Within ML-r²SCAN, the (111) surface of Ca8FeCo5Pt2 (space group P4/mmm) is found to have a tensile surface stress averaged over directions of 0.70 N/m.
Within ML-r²SCAN, ZrTiNiRh$_2$ (space group Cm, No. 8) is found to have a log moment slope with log volume of 4.91.
Pd$_2$PtSc (space group R3m, No. 160) was studied in ML-r2SCAN+rVV10, where its interband ε2 (1.5 eV) equals 23.3.
Within ML-r²SCAN, La3Sn (space group P63/mmc) is found to have a Poisson ratio of 0.289.
Within ML-r2SCAN+rVV10 with HSE06 band edges, I on Se's site in BiIn2Se4 (space group P4/nnc) (in the growth that favours it most) (remark: further charges may be stable) is found to have a formation energy with Fermi level at valence band top (charge +1) of -0.33 eV.
Within ML-r²SCAN, Zr$_7$Sc$_4$Pa$_3$C$_2$N$_5$ (space group P3m1, No. 156) is found to have an elastic constant (C12) of 84 GPa.
CaY4Si5O17 (space group P21/m) was studied in ML-r²SCAN, where its predicted least direct gap slope with log volume equals -4.07 eV.
SiTeO$_4$ (space group Imma, No. 74) was studied in ML-r2SCAN+U, where its elastic constant (C33) equals 112 GPa.